{"compound": "Pb2CsBSe4", "space_group": "R3", "system": "(01-12)-oriented surface", "method": "ML-r2SCAN+rVV10", "surface energy per unit area [J m-2]": 0.2}
{"compound": "In4CdP4S", "space_group": "R3m", "system": "(11-20)-oriented surface", "method": "ML-DFT-r2SCAN", "surface energy per unit area [J m-2]": 0.6}